Machine-learning estimates, not calculations

## orthorhombic MoGe2(001)/orthorhombic AlGaN2(100) [wurtzite (11-20)]
surrogate r²SCAN+rVV10 results
remark: this method failed a lab check: work of separation
work of interfacial separation: 1.83 J m-2

## face-centered cubic Pt(111)/cubic Mg2Sn(110)
surrogate r²SCAN+rVV10 results
remark: this method failed a lab check: work of separation
work of interfacial separation: 2.97 J m-2

## P4/mcc TaTe4(100) on P42/mnm SnO2(110)
surrogate r²SCAN+rVV10 results
remark: this method failed a lab check: work of separation
work of interfacial separation: 0.61 J m-2

## C2/c Ta6S(10-1) on I4/mcm CoSn2(101)
surrogate r²SCAN+rVV10 results
work of interfacial separation: 2.77 J m-2

## face-centered cubic Ag(111)/cubic PtAl(110)
surrogate r²SCAN+rVV10 results
work of interfacial separation: 2.25 J m-2

## tetragonal AgAlS2(101)/monoclinic Ga2O3(100)
surrogate r²SCAN+rVV10 results
work of interfacial separation: 0.78 J m-2

## orthorhombic SiSe2(110)/cubic MgAl2O4(100)
surrogate r²SCAN+rVV10 results
work of interfacial separation: 0.26 J m-2

## Fm-3m LaBi(100) on P6222 CrSi2(10-10)
surrogate r²SCAN+rVV10 results
remark: this method failed a lab check: work of separation
work of interfacial separation: 1.85 J m-2